Surrogate-model predictions

## orthorhombic TiSi(001) on top of cubic SrTl(110)
estimated r2SCAN+rVV10 results
interfacial work of separation: 1.56 J m-2